* La3Li3Sr2BaF18 [No. 2]: ML-r2SCAN+rVV10 hole mass 12 m0
* Ni8P [No. 139]: ML-DFT-r2SCAN Drude plasma frequency 4.6 eV